Properties predicted by machine learning for materials that may not exist (not simulated directly)

crystal & space group & theory & effective mass (holes) [mₑ] \\
\hline
Fr2BaMg2Se4 & C2/m & ML-r2SCAN+rVV10 & 1.53 \\
Rb2AgHg2Cl7 & I4/mmm & ML-r2SCAN+rVV10 & 1.06 \\